Output of a DFT surrogate for known or invented materials:

[ML-r²SCAN] (SiO2)0.895(Al2O3)0.105 glass (remark: a learned potential made the glass): predicted gap with tail states = 5.01 eV
[ML-r²SCAN+rVV10] cubic Na3Sb [Fm-3m], (110) surface: ionization potential = 3.26 eV
[ML-r²SCAN] orthorhombic Sb2GaC2 [Cmmm]: plasma frequency = 5.09 eV
[ML-r²SCAN with HSE06 band edges] orthorhombic K2MgH4 [Pnma], Ni_Mg defect (remark: further charges may be stable): transition level above valence band (+1/0) = 1.78 eV
[ML-r²SCAN+rVV10] tetragonal ZrO2(101) on top of tetragonal Gd2BiO2(001) (remark: this method failed a lab check): work of separation = 1.91 J/m²
[ML-r²SCAN] trigonal Mn2Ga7Fe4Au2 [P3m1]: plasma frequency = 3.97 eV
[ML-HSEsol] hexagonal CaSe [P-62m] (remark: without LO-TO splitting): highest zone-center phonon frequency = 235 cm⁻¹
[ML-r²SCAN+rVV10] monolayer PtSe2 on Re(10-10): unrelaxed work of separation = 3.55 J/m²
[ML-RPBE] trirutile CoTa2O6, (110) surface: adsorption energy of Cl by RPBE = -0.25 eV
[ML-HSE] cubic GaZrMoO6 [F-43m]: predicted band gap = 1.91 eV
[ML-r²SCAN] monoclinic Ba4ZrTi3B6Sb2O24 [Cc]: hole mass = 8.9 m_e
[ML-r²SCAN with HSE06 band edges] tetragonal Lu4C2SeTe [I-4], Zr_Lu defect, in the growth regime where the defect forms most readily (remark: further charges may be stable): formation energy with Fermi level in mid gap = 0.20 eV
[ML-r²SCAN] monoclinic Tm2Pd9Sn3 [C2/c]: plasma frequency = 3.11 eV
[ML-r²SCAN with HSE06 band edges] monoclinic Mg2Ge2As3P [C2], Sb_Ge defect (remark: further charges may be stable): transition level above valence band (+1/0) = 1.42 eV
[ML-r²SCAN] stack with a mixed oxide of germanium (50%) and dysprosium (50%) between amorphous SiO2 and amorphous HfO2 (remark: a learned potential made the glass; this method failed a lab check; the HfO2 is largely crystalline): threshold shift = -0.198 V
[ML-r²SCAN] Nb [Im-3m], dilute Sr solute: heat of solution from its element = 3.37 eV
[ML-r²SCAN] Ni [P63/mmc], dilute Al solute: heat of solution from its element = -1.49 eV
[ML-r²SCAN+rVV10] (TiO2)0.565(SiO2)0.305(Al2O3)0.13 glass (remark: a learned potential made the glass): formation energy = -3.16 eV/atom
[ML-HSE] triclinic Ba3Zn2Pb3Se8 [P1], H_i defect (remark: further charges may be stable): transition level above valence band (+1/0) = 1.20 eV
[ML-r²SCAN] monoclinic CuFe3Sb8 [C2/m], (11-2) surface: adsorption energy of OH by r2SCAN = 0.03 eV
[ML-HSE06 with spin–orbit coupling] Al0.5625Ga0.4375As0.3125P0.6875/Al0.625Ga0.375As0.75Sb0.25 (substrate: GaAs(001)) (remark: this method failed a lab check): electron barrier from the first layer into the second = 0.24 eV
[ML-r²SCAN+U] rhombohedral Sr3ZnCoO6 [R3m]: formation energy = -2.30 eV per atom
[ML-r²SCAN] solid solution of iodine in tantalum at a temperature of 450 K: free energy of segregation to grain boundaries = -1.27 eV
[ML-r²SCAN+rVV10] Fm-3m SrCl2(111) on Fm-3m CaO(100) (remark: this method failed a lab check): work of separation = 0.30 J/m²
[ML-r²SCAN] orthorhombic BeCu6Si4Au2 [Immm]: predicted band gap = 0.00 eV
[ML-HSE06 with spin–orbit coupling] ZnS/AlAs on GaAs(001) (remark: this method failed a lab check): hole barrier from the first layer into the second = -0.95 eV
[ML-r²SCAN+rVV10] Si6Se43S51 glass (remark: a learned potential made the glass): Young's modulus = 10.6 GPa
[ML-r²SCAN+rVV10] (ZnO)0.693(In2O3)0.163(Ga2O3)0.144 glass (remark: a learned potential made the glass): density = 5.86 g/cm³
[ML-r²SCAN] orthorhombic InScO3 [Pnma]: static dielectric constant = 28.9
[ML-r²SCAN] trigonal Zr3Sc3CoSb2As [P321]: bulk modulus = 105 GPa
[ML-r²SCAN+rVV10] orthorhombic Sr3GeO [Pnma]: mean lattice thermal conductivity with one isotope of each element at 300 K by the Boltzmann equation in r2SCAN = 2.09 W/(m K)
[ML-r²SCAN+rVV10 with HSE06 band edges] triclinic Cs2GaAsO6 [P-1], Mn_Ga defect, in the growth regime where the defect forms most readily (remark: further charges may be stable): formation energy with Fermi level in mid gap = 0.34 eV